Machine-learning estimates, not calculations

Formula	Space group	System	Method	Migration barrier [eV]
Ga2O3	C2/m	P migration by the vacancy mechanism, β-phase, on O's site, paired with a vacancy of O, charge +3	ML-r2SCAN	2.19